compound, theory, remark, Ec − EF at the interface [eV]
C2/m Ni3Sn4(100) on R-3m SrZrN2(10-14), ML-r²SCAN+rVV10 with HSE06 band edges, this method failed a lab check, 0.0
cubic Rb2PtCl6(111) with a hexagonal Ta2AlC(0001) overlayer, ML-r²SCAN+rVV10 with HSE06 band edges, this method failed a lab check, 0.6
tetragonal NaMgAs(001) with a hexagonal MgB2(10-11) overlayer, ML-r²SCAN+rVV10 with HSE06 band edges, this method failed a lab check, 0.3
tetragonal TmOI(001) with a cubic Ca(111) overlayer, ML-r²SCAN+rVV10 with HSE06 band edges, this method failed a lab check; 4f levels left out, 0.4
hexagonal BN(0001) with a hexagonal TiSe(10-10) overlayer, ML-r²SCAN+rVV10 with HSE06 band edges, this method failed a lab check, 2.8
tetragonal BaWO4(001) with a tetragonal TaAs(001) overlayer, ML-r²SCAN+rVV10 with HSE06 band edges, this method failed a lab check, 1.3
rock-salt LiF(100) with a cubic ScS(100) overlayer, ML-r²SCAN+rVV10 with HSE06 band edges, this method failed a lab check, 4.4
cubic C(111) with a bcc Mo(110) overlayer, ML-r²SCAN+rVV10 with HSE06 band edges, this method failed a lab check, 4.3
orthorhombic Rb2ZnCl4(011) with a body-centered tetragonal In(101) overlayer, ML-r²SCAN+rVV10 with HSE06 band edges, this method failed a lab check, 2.0
orthorhombic RbO(011) with a cubic Mo3Si(110) overlayer, ML-r²SCAN+rVV10 with HSE06 band edges, this method failed a lab check, 2.0
cubic CsPbCl3(100) with a hexagonal Mn5Ge3(0001) overlayer, ML-r²SCAN+rVV10 with HSE06 band edges, this method failed a lab check, 0.6
cubic PbSe(100) with a fcc Ag(110) overlayer, ML-r²SCAN+rVV10 with HSE06 band edges, this method failed a lab check, -0.3